Calculated results with some random noise added

When Hf-site Ta complexed with O-site N in ferroelectric orthorhombic HfO₂ is calculated with approximate HSE06 hybrid DFT, the E_bind for N_O••• + Ta_Hf• -> (N_O–Ta_Hf)•••• (positive if bound) is -0.93 eV.